formula & symmetry & theory & visible transmittance T_vis at a film thickness of 10 nm [%] \\
\hline
Yb3Dy2Fe7Co18Sb3 & F-43m & ML-DFT (r2SCAN) & 20.3 \\